Estimates for ideal, clean interfaces

compound; theory; remark; result
Co2MnGe(110) [Fm-3m] on a NaBr(100) [Fm-3m] substrate; surrogate r2SCAN+rVV10; this method failed a lab check: work of separation; separation work 0.6 J m⁻²
HfTe5(010) [Cmcm] on a Ti2AlN(0001) [P6_3/mmc] substrate; surrogate r2SCAN+rVV10; -; separation work 2.2 J m⁻²
NbN(100) [Fm-3m] on a BP(100) [F-43m] substrate; surrogate r2SCAN+rVV10; this method failed a lab check: work of separation; separation work 3.1 J m⁻²
Ba(110) on Al-ended LiAlO2(101) (γ-LiAlO2 structure); surrogate r2SCAN+rVV10; this method failed a lab check: a work of adhesion's change between two substrates; ideal work of separation (W_sep) 1.6 J m⁻²
CoAl(110) on Li-ended LiAlO2(101) (γ-LiAlO2 structure); surrogate r2SCAN+rVV10; this method failed a lab check: a work of adhesion's change between two substrates; ideal work of separation (W_sep) 0.9 J m⁻²
TaNi3(001) [Pmmn] on a CoSn2(101) [I4/mcm] substrate; surrogate r2SCAN+rVV10; -; separation work 2.9 J m⁻²
AuSn(10-10) [P6_3/mmc] on a NbB2(10-11) [P6/mmm] substrate; surrogate r2SCAN+rVV10; -; separation work 1.5 J m⁻²
NbTe4(110) [P4/mcc] on a ScNi2(110) [Fd-3m] substrate; surrogate r2SCAN+rVV10; -; separation work 2.6 J m⁻²
YSi2(10-10) [P6/mmm] on a Cu6Sn5(110) [C2/c] substrate; surrogate r2SCAN+rVV10; -; separation work 1.8 J m⁻²
LaOCl(001) [P4/nmm] on an InSe(0001) [R3m] substrate; surrogate r2SCAN+rVV10; -; separation work 0.2 J m⁻²
Dy2O2Te(103) [I4/mmm] on a CsPbBr3(110) [Pm-3m] substrate; surrogate r2SCAN+rVV10; -; separation work 0.5 J m⁻²
TaRu(101) [P4/mmm] on an Yb(110) [Fm-3m] substrate; surrogate r2SCAN+rVV10; -; separation work 2.2 J m⁻²
RuO2(101) [P4_2/mnm] on an AgAlSe2(101) [I-42d] substrate; surrogate r2SCAN+rVV10; this method failed a lab check: work of separation; separation work 1.2 J m⁻²
Cr5B3(112) [I4/mcm] on a CaAg(010) [Cmcm] substrate; surrogate r2SCAN+rVV10; -; separation work 2.4 J m⁻²
LaCd(110) [Pm-3m] on a V2AlC(0001) [P6_3/mmc] substrate; surrogate r2SCAN+rVV10; -; separation work 2.9 J m⁻²
BaNb4O6(100) [P4/mmm] on a ZrSi(010) [Cmcm] substrate; surrogate r2SCAN+rVV10; -; separation work 2.4 J m⁻²